Learned estimates of DFT results for known or invented materials (not first-principles results):

Compound, Symmetry, Method, Absorptive part of the interband relative permittivity at 3 eV
SrScZn10, Pmmm, ML-r²SCAN, 19
Pt5Pd4Cu, P4/mmm, ML-r²SCAN, 11
Mg10AlCuPt10, Amm2, ML-r²SCAN, 10
Pd8Cr, I4/mmm, ML-r²SCAN, 11
Hf4N3F2, P-3m1, ML-r²SCAN, 4.4
MnIn2Ti2S6, P-1, ML-r²SCAN, 7.3
Pt2MoSi, Pmmn, ML-r²SCAN, 20
Sr2IrIn8, P4/mmm, ML-r²SCAN, 8
Au2InGaTe4, I-42m, ML-r2SCAN+rVV10, 10
Lu5GeSe4, I4/m, ML-r²SCAN, 6.7
ordered Cu2Sn0.5Ge0.5, Cmcm, ML-r²SCAN, 10
CaSrPdAg, F-43m, ML-r²SCAN, 5.2
TiNiZnCu, I-4m2, ML-r²SCAN, 16
La3Li2B2C3, I4/mmm, ML-r²SCAN, 6.7
CaRhZnSi2, I-4m2, ML-r²SCAN, 12
CsNbZnBPt6, Pc, ML-r²SCAN, 16
La6InSb5, Immm, ML-r²SCAN, 12
Cu3S2, R3, ML-r²SCAN, 3.5
LaAgCu, I4mm, ML-r²SCAN, 8
La2Zn11In11Cu2, C2/m, ML-r²SCAN, 12
La20Ge3Te15As2, I4/mmm, ML-r2SCAN+rVV10, 5.5
Cu3GeSe4, I-42m, ML-r²SCAN, 4.6
HfTa2As, P3212, ML-r²SCAN, 17
Zr6Rh16Au7, Fm-3m, ML-r²SCAN, 18
Y2CuGa, Amm2, ML-r²SCAN, 6.6
Mg5Rh2Y5, C2/m, ML-r²SCAN, 10
PtAg4Cu5, P4/mmm, ML-r²SCAN, 6.8
PuPt5, P6/mmm, ML-r²SCAN, 14
Zn5Cd4Ni4W9, P21/m, ML-r²SCAN, 20
Ba4Au, Cmmm, ML-r2SCAN+rVV10, 2.8
La2Co2Al, Cmce, ML-r²SCAN, 14
La4RuGa, C2/c, ML-r²SCAN, 13